- AsP [P2/m, monoclinic]: ML-r2SCAN+rVV10 atomisation energy per atom 3.3 eV/atom
- ordered InAs0.5P0.5 [R3m, rhombohedral], (01-12) surface plane: ML-DFT-r2SCAN estimated surface electronic gap 0.5 eV